{"formula": "1L-phosphorene/HfSiS", "xc": "ML-r2SCAN+rVV10", "energy per unit area to separate the interface into unrelaxed slabs [J/m²]": 0.31}
{"formula": "Au2Bi", "sg": "Fd-3m", "xc": "ML-r2SCAN", "unscreened plasma frequency [eV]": 4.33}
{"formula": "Y8FeNi7Bi8", "sg": "#216", "xc": "ML-r2SCAN", "formation energy from the elements [eV/atom]": -0.65}
{"formula": "PdMo2", "sg": "Fm-3m", "xc": "ML-r2SCAN", "mean linear CTE at room temperature [ppm/K]": 7.7}